crystal, space group, theory, remark, ω_max(Γ) [cm⁻¹]
Ir3Mo3Zr2O19, C2/c, ML-r2SCANh, without LO-TO splitting, 951
BiCoO5P, P21/c, ML-r2SCAN+U, without LO-TO splitting, 1087